# Machine-learning estimates (not first-principles results)

orthorhombic RbLiBeTe$_{2}$ in Cmme, no. 67; ML-r2SCAN+rVV10; formation energy: -0.9 eV/atom
rhombohedral Y$_{2}$C(10-14) on top of orthorhombic Pb$_{2}$OClF(001); ML-r2SCAN+rVV10 with HSE06 band edges (remark: this method failed a lab check); Schottky barrier height for electrons: 0.3 eV
YScO$_{3}$/KTa$_{0.5}$Nb$_{0.5}$O$_{3}$ heterojunction grown on Ca$_{0.5}$Pb$_{0.5}$Sn$_{0.5}$Ti$_{0.5}$O$_{3}$(001); an ML model of a dielectric-dependent hybrid + spin-orbit coupling (remark: this method failed a lab check); valence band offset E$_{v}$(first layer) − E$_{v}$(second layer): 0.0 eV
cubic Na$_{6}$MgH$_{8}$ in Fm-3m, no. 225; ML-r²SCAN; electron effective mass: 0.5 m_e
Al$_{0.73}$Hf$_{0.18}$Zr$_{0.09}$O$_{1.635}$ glass; ML-r2SCAN+rVV10 (remark: a learned potential made the glass); Young's modulus of elasticity: 156 GPa
rhombohedral BaTiO$_{3}$ in R3m, no. 160, Cl-for-O substitution ($\mathrm{Cl_{O}}$); ML-HSE06 (remark: further charges may be stable); trap level E$_{t}$ − E$_{v}$ (0/+): 3.5 eV
CaRe2N4 in Pnnm, (130) surface; ML-r²SCAN; surface formation energy: 1.7 J m⁻²
triclinic Ca$_{9}$HfAl$_{3}$Zn$_{3}$Sn$_{2}$N$_{15}$ in P1, no. 1; ML-r²SCAN; rigidity modulus: 61 GPa
rhombohedral ScLaO$_{3}$ in R-3c, no. 167; ML-r2SCAN, quasi-harmonic to first order; direction-averaged linear expansion coefficient α$_{L}$(300 K) computed with the r2SCAN functional: 8 ppm/K
crystalline ScCdN$_{2}$–a-HfO$_{2}$ interface, with 7 interfacial O atoms per nm²; ML-r²SCAN (remark: a learned potential made the glass; this method failed a lab check); effective workfunction Φ$_{eff}$: 4.8 eV
Sc in P6/mmm, dilute Al solute; ML-r²SCAN; enthalpy of dissolution of the solute from its elemental form: -1.0 eV
monoclinic Cd$_{3}$Be$_{2}$O$_{5}$ (101) surface in P2$_{1}$/c, no. 14, from the bulk band edges; ML-HSE06; ionization energy: 6.4 eV
cubic W$_{6}$RuGe (221) surface in Pm-3, no. 200; ML-r²SCAN; surface formation energy: 3.0 J m⁻²
orthorhombic Sr$_{2}$LuGaSe$_{5}$ in Cmc2$_{1}$, no. 36; ML-HSE06; ion-clamped dielectric constant: 5.9
monoclinic NaBi$_{4}$Zn$_{2}$O$_{4}$F$_{9}$ in C2/c, no. 15; ML-HSE06; estimated VBM–CBM gap: 4.8 eV
amorphous Zr65Mo35 oxynitride with 50% N; ML-r2SCAN+rVV10 (remark: a learned potential made the glass); mass density ρ$_{m}$: 5.8 g/cm3